compound & symmetry & system & theory & result \\
\hline
La$_2$Cu$_7$ & R$\bar{3}$m & - & ML-r2SCAN & B$_0$ 92 GPa \\
fcc platinum & - & Zn at infinite dilution & ML-r2SCAN & solution enthalpy referenced to the pure solute element -1.56 eV \\
Ti$_{10}$Ge$_6$Si & Cmmm & (131) surface plane & ML-r2SCAN & work function Φ 4.13 eV \\
glassy yttrium germanium tantalum oxynitride (Y$_{0.62}$Ge$_{0.25}$Ta$_{0.13}$O$_{1.481}$N$_{0.183}$) & - & - & an ML model of a learned potential & mass density ρ$_m$ 5.31 g/cc \\